Estimates from a network trained on simulations for possibly hypothetical materials (not calculations)

* Ba2BiH in P4/nmm: ML-r2SCAN shifted to the HSE06 gap+SOC refractive index at 589 nm (across c) 3.5